Estimates, from a fitted model

# ML-estimated thermal conductivity [W/(m K)]; ML-estimated Debye temperature θ_D [kelvin]; ML-estimated enthalpy of formation ΔH_f [eV atom⁻¹]; ML-estimated atomic volume [Å³]
Nb₃Ni₃Sb₄: 5.0 317 -0.38 18.37
Co₂SiO₅: 7.0 569 -1.96 10.34
Mg(GaTe₂)₂: 2.15 194 -0.60 31.2
HfBr₄: 0.90 118 -1.58 32.7
TbSbS₂O: 1.94 252 -1.84 20.5
MgSiN₁.₆P₀.₄Yb₀.₀₂O₀.₀₃: 13.0 714 -1.21 12.26
PbTa: 9.9 192 0.09 22.3
BaIn₂GeS₆: 0.82 237 -1.08 24.9